Neither calculated nor measured, every value below is a machine-learned model's estimate of what the named method would find. Some random noise has been added.

As for an extra Al atom on the monolayer with substitutional O on the S site as its nearest neighbour in monolayer MoS2, the pair stabilization energy (energy saved by combining two neutral defects into a neutral complex) with ML-estimated HSE06 comes out at 1.6 eV.
Evaluating the neutral complex binding energy for interstitial Fe in the first coordination shell of substitutional Ag in silicon with ML-estimated HSE06 gives 1.6 eV.
Entry for interstitial W bound to a complex of one vacancy and three B on adjoining lattice sites in Si: ML-estimated HSE06 trap binding energy (last interstitial only, all species neutral, positive if trapped) = about 4.2 eV.
For reference, the ML-estimated HSE06 total vacancy-dopant binding energy for the vacancy-centred B2MgV cluster in silicon (remark: all defects neutral) is about 3.58 eV.
The ML-estimated r2SCAN value of the relaxed interfacial work of separation for Be(0001) in contact with MoB2(10-14) (rhombohedral MoB2 structure) across an interface containing S at a dose of 1.3e15 cm^-2 (remark: not checked against measurements) is about 1.5 J/m².
For one Co atom in an interstitial position at the interface that Si(110) forms with Yb (remark: an idealized interface), the ML-estimated r2SCAN interfacial segregation energy (energy at the preferred interface site, taking the semiconductor interior as zero) is -1.5 eV.
With the ML-estimated HSE06 functional, the neutral binding energy (referenced to the two isolated neutral defects, positive if pairing is favoured) for Se occupying one As site in the first coordination shell of an empty Al lattice site in AlAs (F-43m) works out to 2.38 eV.
Estimated neutral-interstitial binding energy for the Mo interstitial added to the Mg4V complex in germanium (ML-estimated HSE06): about 2.24 eV.
Note on the S_P substitutional defect with the vanadium interstitial as its nearest neighbour in zinc-blende InP: binding energy (neutral pair relative to its separate neutral parts, positive if bound) with ML-estimated HSE06 is about 0.2 eV.
Density functional theory with ML-estimated HSE06 puts the pair binding energy for zinc-blende CdTe containing Li on the Cd sublattice and the Cl-on-Te substitution as nearest neighbours (remark: all defects neutral) at 1.4 eV.
In the ML-estimated HSE06 description of the Sb_N substitutional defect in the first coordination shell of Si at a site normally held by Al in wurtzite AlN, the binding energy (neutral pair relative to its separate neutral parts, positive if bound) is 0.3 eV.
The ML-estimated r2SCAN+rVV10 prediction for the relaxed work of adhesion of the Mo(110)/Pd-ended PdCoO2(0001) (delafossite structure) interface with B at a dose of 7.3e14 cm^-2 (remark: this method has passed no lab check, and failed one on pairs that react) is about 5.6 J/m2.
This section concerns interstitial Cu in the interfacial region of Y2In/Si(111) (remark: an idealized interface), whose segregation energy (energy change on moving the dopant from inside the semiconductor to its most stable interface site) in ML-estimated r2SCAN is -2.1 eV.
The defect-pair binding energy (all species neutral, positive for attraction) for Si containing a single Mo atom replacing Si and substitutional Ba as nearest neighbours, according to ML-estimated HSE06, is 2.6 eV.
